Surrogate-model predictions

estimated r2SCAN+rVV10 run on hexagonal Ti2AlC (0001)/monoclinic LuTaO4 (010) interface (remark: this method failed a lab check: work of separation) finished: interfacial work of separation = 2.1 J m-2
estimated r2SCAN+rVV10 run on cubic HfRu (100)/monoclinic Co2Al9 (001) interface finished: interfacial work of separation = 5.8 J m-2
estimated r2SCAN+rVV10 run on P63/mmc Tb(0001) on Fm-3m TaC(100) finished: interfacial work of separation = 2.8 J m-2
estimated r2SCAN+rVV10 run on cubic BP (110)/rhombohedral KLaO2 (10-14) interface finished: interfacial work of separation = 0.6 J m-2
estimated r2SCAN+rVV10 run on hexagonal CdS (0001)B/orthorhombic Ag2BaSnSe4 (010) interface finished: interfacial work of separation = 0.5 J m-2
estimated r2SCAN+rVV10 run on orthorhombic PtGe2 (010)/body-centered cubic Ra (110) interface finished: interfacial work of separation = 1.8 J m-2
estimated r2SCAN+rVV10 run on hexagonal GaN (11-20)/B2 TlCl (100) interface finished: interfacial work of separation = 0.5 J m-2
estimated r2SCAN+rVV10 run on β-Co (100)/MgCu2-type YNi2 (100) interface finished: interfacial work of separation = 4.1 J m-2
estimated r2SCAN+rVV10 run on delafossite PtCoO2 (11-20)/tetragonal ZrH2 (101) interface finished: interfacial work of separation = 3.2 J m-2
estimated r2SCAN+rVV10 run on Pm-3m MgPd(110) on P4/mbm Mo3B2(110) finished: interfacial work of separation = 3.8 J m-2
estimated r2SCAN+rVV10 run on Cmce Ga(111) on Fm-3m ZrN(100) finished: interfacial work of separation = 1.6 J m-2
estimated r2SCAN+rVV10 run on trigonal Sb2Te (0001)/cubic GaP (100) interface (remark: this method failed a lab check: work of separation) finished: interfacial work of separation = 0.4 J m-2
estimated r2SCAN+rVV10 run on cubic VN (100)/body-centered cubic Li (110) interface finished: interfacial work of separation = 1.8 J m-2
estimated r2SCAN+rVV10 run on hexagonal YGa2 (0001)/rhombohedral BiI3 (01-12) interface (remark: this method failed a lab check: work of separation) finished: interfacial work of separation = 2.5 J m-2
estimated r2SCAN+rVV10 run on cubic LaMg2 (100)/cubic Li2Se (110) interface (remark: this method failed a lab check: work of separation) finished: interfacial work of separation = 0.7 J m-2
estimated r2SCAN+rVV10 run on hexagonal Ta2GaC (0001)/cubic Ba2MgWO6 (111) interface (remark: this method failed a lab check: work of separation) finished: interfacial work of separation = 1.5 J m-2
estimated r2SCAN+rVV10 run on hexagonal NbSe2 (0001)/tetragonal Pd4Se (100) interface finished: interfacial work of separation = 1.6 J m-2
estimated r2SCAN+rVV10 run on body-centered cubic Ra (100)/B2 NdHg (110) interface finished: interfacial work of separation = 1 J m-2
estimated r2SCAN+rVV10 run on P63/mmc InGaO3(11-20) on F-43m NbFeSb(100) finished: interfacial work of separation = 2.4 J m-2
estimated r2SCAN+rVV10 run on orthorhombic FeAl6 (111)/hexagonal La (0001) interface finished: interfacial work of separation = 2.4 J m-2
estimated r2SCAN+rVV10 run on P-6m2 InSe(0001) on Fm-3m HgF2(111) finished: interfacial work of separation = 0.5 J m-2
estimated r2SCAN+rVV10 run on cubic SrPd2 (111)/face-centered cubic Pt (100) interface finished: interfacial work of separation = 3.1 J m-2
estimated r2SCAN+rVV10 run on P63/mmc Ru2B3(10-11) on P63/mmc Tl(10-10) finished: interfacial work of separation = 1.8 J m-2
estimated r2SCAN+rVV10 run on P-3m1 PtSe2(0001) on Cmcm CaTi2O4(001) finished: interfacial work of separation = 1.3 J m-2
estimated r2SCAN+rVV10 run on cubic Nb3Al2C (110)/rhombohedral BaTiO3 (11-20) interface (remark: this method failed a lab check: work of separation) finished: interfacial work of separation = 2 J m-2
estimated r2SCAN+rVV10 run on orthorhombic ScSi (111)/tetragonal Ni3P (110) interface finished: interfacial work of separation = 2.7 J m-2
estimated r2SCAN+rVV10 run on antifluorite Rh2P (111)/cubic YB12 (111) interface finished: interfacial work of separation = 3.4 J m-2
estimated r2SCAN+rVV10 run on cubic ZrN (100)/trigonal Cs2PtC2 (11-20) interface (remark: this method failed a lab check: work of separation) finished: interfacial work of separation = 1 J m-2
estimated r2SCAN+rVV10 run on L12 ThRh3 (100)/cubic VN (100) interface finished: interfacial work of separation = 3.6 J m-2
estimated r2SCAN+rVV10 run on C54 RuAl2 (001)/orthorhombic Si2N2O (110) interface finished: interfacial work of separation = 2.1 J m-2
estimated r2SCAN+rVV10 run on tetragonal Ta2Si (112)/B2 LiTl (110) interface finished: interfacial work of separation = 2.2 J m-2
estimated r2SCAN+rVV10 run on P-3m1 Ta2C(10-10) on Cmcm InI(010) (remark: this method failed a lab check: work of separation) finished: interfacial work of separation = 2.3 J m-2